Estimates for ideal, clean interfaces

Calculations on P63/mmc Dy(0001) on Fm-3m TaN(100) with ML-r2SCAN+rVV10 yield a W_sep of 2.88 J/m^2.

With ML-r2SCAN+rVV10, we obtain for P4/mmm CoPt(100) on P63/mmc Ti2AlC(0001) a W_sep of 5.24 J/m^2.